Surrogate-model predictions

At the surrogate r2SCAN+rVV10 level, NbRu(101)/Ca3WO6(001) (remark: this method failed a lab check: work of separation) shows a work of separation of 2.09 J/m².